Predictions of a model fitted to DFT for known or invented materials

- Mn5Cr2P4O8 [C2/c]: ML-r²SCAN+U and HSE06 strongest infrared line 537 cm-1
- BaLiMgNaP2 [Pmc2_1]: ML-r²SCAN+rVV10 and r²SCAN strongest infrared line 280 cm-1
- PZT 75/25 (Pb4Zr3TiO12) [Pm]: ML-r2SCAN meta-GGA strongest infrared line 267 cm-1
- O9Ta2Zn4 [P2_1]: ML-r2SCAN meta-GGA strongest infrared line 389 cm-1
- AlF6In2 [Pmna]: ML-PBEsol+U strongest infrared line 578 cm-1
- MnS4Sn [P2/m]: ML-r²SCAN+rVV10 and PBEsol+U strongest infrared line 242 cm-1
- Li9Si14Tc8Ni3H12 [C2]: ML-r2SCAN meta-GGA strongest infrared line 1149 cm-1
- Ca4Zn8Mo3WN16 [Pmc21]: ML-r2SCAN meta-GGA strongest infrared line 714 cm-1
- Br2CaH2O2Sr [P3m1]: ML-r2SCAN meta-GGA strongest infrared line 696 cm-1
- GeMoS3Se [P-6m2]: ML-r²SCAN+rVV10 and r²SCAN strongest infrared line 331 cm-1
- In11MgO25V3 [Cm]: ML-r2SCAN meta-GGA strongest infrared line 585 cm-1
- Ba2NpO6U [P-1]: ML-r²SCAN+U and HSE06 strongest infrared line 450 cm-1
- C2Ca2O10PbZr [P-1]: ML-r2SCAN meta-GGA strongest infrared line 1350 cm-1
- FeGaO5Ti [Cmc2_1]: ML-r²SCAN+U and HSE06 strongest infrared line 393 cm-1
- B2GeO7Sr2 [P-42_1m]: ML-r2SCAN meta-GGA strongest infrared line 949 cm-1
- AgLi4Mg3O10Zr [P-1]: ML-PBEsol+U strongest infrared line 426 cm-1